Values estimated by a neural network for real and hypothetical materials (not first-principles results):

[ML-r²SCAN] In2 O12 Rb4 Sn1 Ta2 (P-3m1, No. 164): electronic permittivity = 3.9
[ML-HSE06] Ca1 O2 (I4/mmm, No. 139): electronic permittivity = 3.0